Estimates, from a fitted model

C7I5 | ML-estimated electron effective mass | 2.60 m_e